Estimates, from a fitted model

Columns: ML-estimated Debye θ [kelvin]; ML-estimated shear modulus [gigapascals]; ML-estimated highest zone-centre phonon frequency [cm⁻¹]
CGeRe2Yb, 270, 75, 653
ZrAs1.422P0.158Se0.39, 360, 64, 311
LuNi, 230, 33.7, 175
Cr4Cd3Ag2SnSe12, 190, 19.7, 283
Sr3Fe2(SiO4)3, 600, 73, 966
Fe0.42Co0.58As2, 460, 99, 342
CuIn2Se4, 200, 18.1, 216
CdBi, 120, 13.2, 110
YbCdY4, 200, 21.1, 153
NbAl0.7In0.3Ni2, 280, 55, 294
RbBC2HF3, 210, 6.9, 2744
Ag2S5, 200, 11.3, 499
CoMnBiNiS, 200, 34.3, 358
CaGe3Rh, 270, 30.4, 258
RbO4, 180, 6.5, 1302
InCu3, 270, 38.0, 218
TbCdCu4, 280, 44.4, 256
GdBiSSeO, 210, 31.7, 441
Nb0.2Zr0.8, 190, 23.9, 207
SrGd2NiO5 (space group Immm), 360, 71, 745
Ta4Pd3Se16 (space group C2/m), 190, 20.4, 280
SrCu2As1.5Sb0.5 (space group I4/mmm), 230, 24.5, 202
Nd0.85Fe4Sb11.8O0.2, 300, 56, 274
YbTlAg4 (space group F-43m), 180, 24.3, 180